ML-DD-RSH-CAM predicts that Li on Ge's site in InGeTe3 in P-31m (remark: further charges may be stable) has a (0/1+) CTL above the VBM of 0.4 eV.
ML-r²SCAN+rVV10 predicts that the MoO₂ (100) (tugarinovite type)/TiAl (101) interface (remark: this method failed a lab check) has a work of separation (WoS) of 2.8 J m⁻².
ML-r²SCAN with HSE06 band edges gives a N substitutional on O (N_O) in SiP₂O₇ in No. 176 (remark: further charges may be stable) an acceptor ionization energy (1-/0) of 2.7 eV.
ML-r²SCAN with HSE06 band edges gives a La-on-Ni antisite (La_Ni) in NiLa₂O₄ in No. 227 (in the growth regime where the defect forms most readily) (remark: further charges may be stable) a formation energy (EF = Eg/2) of 1.2 eV.
ML-r²SCAN+rVV10 gives GeBi in No. 69 a plasma frequency ωp of 7.6 eV.
an ML model of a dielectric-dependent hybrid+SOC predicts that the SrHfₓGe₁₋ₓO₃ (x = 0.75)/NaNbO₃ interface, pseudomorphic on Ba₀.₅Pb₀.₅SnO₃(001) (remark: this method failed a lab check) has a ΔEc (NaNbO₃ relative to SrHf₀.₇₅Ge₀.₂₅O₃) of -2.9 eV.
ML-r²SCAN predicts that Li2Si3O7 in Cmc21 has a shear modulus of 42 GPa.
ML-r²SCAN+rVV10 predicts that Ba₂AgPdGe₂ in No. 187 has a predicted VBM–CBM gap of 0.0 eV.
ML-r²SCAN gives a neutral vacant Rh site (Va_Rh) in Y₃LaRh₈ in No. 160 (Rh-rich) a formation energy of 1.9 eV.
ML-HSE06+SOC predicts that In0.4375Ga0.5625P/Cd0.3125Mg0.6875S on GaAs(001) (remark: this method failed a lab check) has a ΔEv (In₀.₄₃₇₅Ga₀.₅₆₂₅P relative to Cd₀.₃₁₂₅Mg₀.₆₈₇₅S) of 1.6 eV.
ML-r²SCAN gives Ca₂AgN₂ in No. 139 a bulk modulus B0 of 74 GPa.
ML-r²SCAN predicts that a-Mg–Ga–Sn (44 at.% Mg, 40 at.% Ga and 16 at.% Sn) (remark: a learned potential made the glass) has a static relative permittivity of 18.